Surrogate-model predictions

crystal  method  remark  work of separation [J m-2]
Fd3̄m Bi₂Ir₂O₇(111) covered by Fm3̄m Al(111)  ML-estimated r2SCAN+rVV10  -  3.4
Pnma Ca₂Ge(001) covered by R3̄c InF₃(011̄2)  ML-estimated r2SCAN+rVV10  -  2.2
P6̄2m Pd₂Ge(101̄0) covered by P6₃/mmc Mg(0001)  ML-estimated r2SCAN+rVV10  -  2.4
P63/mmc ZrNi3(0001) on Pbcn V2C(010)  ML-estimated r2SCAN+rVV10  -  4.5
C2/m CoGe(001) covered by Pm3̄m HoTl(100)  ML-estimated r2SCAN+rVV10  -  3.8
Cmcm BaZnOS(011) covered by Im3̄m Fe(110)  ML-estimated r2SCAN+rVV10  this method failed a lab check: work of separation  1.4
P21/c BaO2H2(001) on R-3m Sr2NI(0001)  ML-estimated r2SCAN+rVV10  -  0.2
P6₃/mmc Be(0001) covered by P6₃/mmc Hf₂S(101̄2)  ML-estimated r2SCAN+rVV10  -  2.9
I41/amd Sn(110) on R-3 MgPdF6(0001)  ML-estimated r2SCAN+rVV10  this method failed a lab check: work of separation  3
F4̄3m AlSb(110) covered by Fm3̄m ScSb(100)  ML-estimated r2SCAN+rVV10  this method failed a lab check: work of separation  0.8
P3̄1m Li₂ZrF₆(101̄1) covered by Pnma MoGe₂(001)  ML-estimated r2SCAN+rVV10  this method failed a lab check: work of separation  0.3
P2₁/c MoO₂(101̄) covered by P6₃/mmc Mo₂GaC(0001)  ML-estimated r2SCAN+rVV10  -  3.2